# ML estimates for possibly hypothetical materials (not simulated directly)

When amorphous SnO<sub>2</sub>-Al<sub>2</sub>O<sub>3</sub>-In<sub>2</sub>O<sub>3</sub> (29.1 mol% Al<sub>2</sub>O<sub>3</sub> and 6.1 mol% In<sub>2</sub>O<sub>3</sub>, balance SnO<sub>2</sub>) is calculated with ML-r2SCAN+rVV10 (remark: a learned potential made the glass), the formation energy is -2.31 eV atom⁻¹.

When amorphous Y<sub>2</sub>O<sub>3</sub>/P<sub>2</sub>O<sub>5</sub>/CaO-doped SiO<sub>2</sub> (8.1 mol% Y<sub>2</sub>O<sub>3</sub>, 7.5 mol% P<sub>2</sub>O<sub>5</sub> and 5.8 mol% CaO) is calculated with ML-r2SCAN+rVV10 (remark: a learned potential made the glass), the formation energy is -3.03 eV atom⁻¹.

We ran ML-r2SCAN+rVV10 on amorphous In<sub>0.98</sub>Mg<sub>0.02</sub>O<sub>1.49</sub> (remark: a learned potential made the glass) and found that its formation energy is -1.78 eV atom⁻¹.

When amorphous Ti62Zn27B11 oxide is calculated with ML-r2SCAN+rVV10 (remark: a learned potential made the glass), the formation energy is -2.86 eV atom⁻¹.

When amorphous Ge15Se51Te34 is calculated with ML-r2SCAN+rVV10 (remark: a learned potential made the glass), the formation energy is -0.03 eV atom⁻¹.

When amorphous Ag<sub>14</sub>Se<sub>86</sub> is calculated with ML-r2SCAN+rVV10 (remark: a learned potential made the glass), the formation energy is 0.09 eV atom⁻¹.

We ran ML-r2SCAN+rVV10 on amorphous Hf76Ti15Sc9 oxide (remark: a learned potential made the glass) and found that its formation energy is -3.68 eV atom⁻¹.

We ran ML-r2SCAN+rVV10 on amorphous In<sub>0.76</sub>Ga<sub>0.21</sub>Sn<sub>0.03</sub>O<sub>1.515</sub> (remark: a learned potential made the glass) and found that its formation energy is -1.82 eV atom⁻¹.

We ran ML-r2SCAN+rVV10 on amorphous Ga<sub>17</sub>Ge<sub>43</sub>Se<sub>40</sub> (remark: a learned potential made the glass) and found that its formation energy is -0.19 eV atom⁻¹.

We ran ML-r2SCAN+rVV10 on amorphous Bi<sub>2</sub>O<sub>3</sub>-ZrO<sub>2</sub> (41.8 mol% Bi<sub>2</sub>O<sub>3</sub>, balance ZrO<sub>2</sub>) (remark: a learned potential made the glass) and found that its formation energy is -2.36 eV atom⁻¹.

We ran ML-DFT (r2SCAN) on amorphous B<sub>14</sub>Ni<sub>18</sub>Ti<sub>68</sub> (remark: a learned potential made the glass) and found that its formation energy is -0.20 eV atom⁻¹.

When amorphous Fe60Co34Si6 oxide is calculated with ML-r2SCAN+rVV10 (remark: a learned potential made the glass), the formation energy is -1.94 eV atom⁻¹.

We ran ML-r2SCAN+rVV10 on amorphous Se<sub>6</sub>Si<sub>9</sub>Sr<sub>85</sub> (remark: a learned potential made the glass) and found that its formation energy is -0.22 eV atom⁻¹.

When amorphous As<sub>5</sub>Si<sub>26</sub>Te<sub>69</sub> is calculated with ML-r2SCAN+rVV10 (remark: a learned potential made the glass), the formation energy is 0.05 eV atom⁻¹.

When amorphous Ge<sub>46</sub>Sb<sub>4</sub>Sn<sub>16</sub>Te<sub>34</sub> is calculated with ML-r2SCAN+rVV10 (remark: a learned potential made the glass), the formation energy is 0.05 eV atom⁻¹.

We ran ML-r2SCAN+rVV10 on amorphous Bi<sub>2</sub>O<sub>3</sub>-Al<sub>2</sub>O<sub>3</sub>-TiO<sub>2</sub> (18.2 mol% TiO<sub>2</sub> and 13.6 mol% Al<sub>2</sub>O<sub>3</sub>, balance Bi<sub>2</sub>O<sub>3</sub>) (remark: a learned potential made the glass) and found that its formation energy is -1.81 eV atom⁻¹.